hexagonal MgAuZn [P6<sub>3</sub>/mmc]
functional: ML-r2SCAN
volume: 17.0 Å³/atom

rhombohedral GdTi<sub>3</sub>S<sub>6</sub> [R-3]
functional: ML-r2SCAN
volume: 20.4 Å³/atom